Properties predicted by machine learning for known or invented materials (not first-principles results):

ML-r2SCAN+rVV10 gives CoAl(110) on Ti2N(101) (anti-rutile structure) (remark: this method failed a lab check) an interfacial work of separation of 3.06 J/m^2.
ML-r²SCAN gives LaZn5Ir2 (space group Immm) a ΔH_f of -0.39 eV/atom.